orthorhombic perovskite sodium magnesium fluoride (101)/rhombohedral strontium cyanamide (11$\bar{2}$0) was studied in ML-r2SCAN+rVV10 with HSE06 band edges, where its VBO (NaMgF$_3$ relative to SrCN$_2$) equals -4.36 eV.

Within ML-r2SCAN+rVV10 with HSE06 band edges, cubic lithium telluride (111)/grossite calcium dialuminate (100) is found to have a VBO (Li$_2$Te relative to CaAl$_4$O$_7$) of 3.02 eV.

Within ML-r2SCAN+rVV10 with HSE06 band edges, orthorhombic distrontium silicide (001)/orthorhombic ScAlN$_2$ (010) [wurtzite (10-10)] is found to have a VBO (Sr$_2$Si relative to ScAlN$_2$) of 2.17 eV.

R-3c InF3(0001) on Pbam PbZrO3(001) was studied in ML-r2SCAN+rVV10 with HSE06 band edges, where its VBO (InF$_3$ relative to PbZrO$_3$) equals -4.03 eV.

Fm-3m PbTe(100) on P4mm BaTiO3(100) was studied in ML-r2SCAN+rVV10 with HSE06 band edges, where its VBO (PbTe relative to BaTiO$_3$) equals 2.78 eV.

rock-salt nickel oxide (100)/cubic barium zirconate (100) was studied in ML-r2SCAN+rVV10 with HSE06 band edges, where its VBO (NiO relative to BaZrO$_3$) equals 1.09 eV.

Within ML-r2SCAN+rVV10 with HSE06 band edges, monoclinic niobium pentoxide (100)/hexagonal perovskite Ba$_5$Ta$_4$O$_{15}$ (0001) is found to have a VBO (Nb$_2$O$_5$ relative to Ba$_5$Ta$_4$O$_{15}$) of -0.74 eV.

I-42m Cu2ZnGeS4(001) on Fd-3m Si(100) was studied in ML-r2SCAN+rVV10 with HSE06 band edges, where its VBO (Cu$_2$ZnGeS$_4$ relative to Si) equals -0.19 eV.

Cmc21 Sr2Nb2O7(010) on F-43m GaAs(110) was studied in ML-r2SCAN+rVV10 with HSE06 band edges, where its VBO (Sr$_2$Nb$_2$O$_7$ relative to GaAs) equals -3.88 eV.

corundum-type Mg$_4$Nb$_2$O$_9$ (0001)/monoclinic PbTi$_3$O$_7$ (001) was studied in ML-r2SCAN+rVV10 with HSE06 band edges, where its VBO (Mg$_4$Nb$_2$O$_9$ relative to PbTi$_3$O$_7$) equals -0.97 eV.

Within ML-r2SCAN+rVV10 with HSE06 band edges, cubic sodium chloride (110)/cubic yttrium nitride (100) is found to have a VBO (NaCl relative to YN) of -3.71 eV.

Within ML-r2SCAN+rVV10 with HSE06 band edges, titanium dioxide (100) [P4$_2$/mnm]/orthorhombic Sr$_2$PdO$_3$ (001) is found to have a VBO (TiO$_2$ relative to Sr$_2$PdO$_3$) of -2.21 eV.

monoclinic barium orthotitanate (10$\bar{1}$)/orthorhombic V$_2$MoO$_8$ (010), lattice match 2 was studied in ML-r2SCAN+rVV10 with HSE06 band edges, where its VBO (Ba$_2$TiO$_4$ relative to V$_2$MoO$_8$) equals -0.02 eV.

monoclinic arsenic telluride (001)/tetragonal cesium azide (101) was studied in ML-r2SCAN+rVV10 with HSE06 band edges, where its VBO (As$_2$Te$_3$ relative to CsN$_3$) equals 1.59 eV.

Within ML-r2SCAN+rVV10 with HSE06 band edges, rhombohedral RbYS$_2$ (0001)/rhombohedral aluminum carbide (0001) is found to have a VBO (RbYS$_2$ relative to Al$_4$C$_3$) of 1.68 eV.

Cm InGa3N4(010) [wurtzite (11-20)] on Fd-3m MgAl2O4(111) was studied in ML-r2SCAN+rVV10 with HSE06 band edges, where its VBO (InGa$_3$N$_4$ relative to MgAl$_2$O$_4$) equals 1.40 eV.

Within ML-r2SCAN+rVV10 with HSE06 band edges, tetragonal cadmium silicon arsenide (110)/hexagonal tungsten diselenide (0001) is found to have a VBO (CdSiAs$_2$ relative to WSe$_2$) of -0.18 eV.

ReO3-type scandium fluoride (110)/TlTe$_2$ (100) [Pa$\bar{3}$] was studied in ML-r2SCAN+rVV10 with HSE06 band edges, where its VBO (ScF$_3$ relative to TlTe$_2$) equals -6.37 eV.

Within ML-r2SCAN+rVV10 with HSE06 band edges, zinc-blende boron nitride (110)/t-ZrO$_2$ (100) is found to have a VBO (BN relative to ZrO$_2$) of 1.76 eV.

Within ML-r2SCAN+rVV10 with HSE06 band edges, cubic carbon (110)/cubic magnesium aluminate (100) is found to have a VBO (C relative to MgAl$_2$O$_4$) of 2.64 eV.

chalcopyrite silver indium telluride (001)/orthorhombic Te$_2$SO$_7$ (110) was studied in ML-r2SCAN+rVV10 with HSE06 band edges, where its VBO (AgInTe$_2$ relative to Te$_2$SO$_7$) equals 2.43 eV.

orthorhombic cadmium diphosphide (100)/rhombohedral indium borate (10$\bar{1}$4) was studied in ML-r2SCAN+rVV10 with HSE06 band edges, where its VBO (CdP$_2$ relative to InBO$_3$) equals 2.89 eV.

C2/m ZnV2O6(10-1) on I4/mmm KrF2(112) was studied in ML-r2SCAN+rVV10 with HSE06 band edges, where its VBO (ZnV$_2$O$_6$ relative to KrF$_2$) equals 1.13 eV.

Within ML-r2SCAN+rVV10 with HSE06 band edges, tetragonal Rb$_2$HgO$_2$ (101)/cubic cadmium telluride (111)A, lattice match 2 is found to have a VBO (Rb$_2$HgO$_2$ relative to CdTe) of -1.30 eV.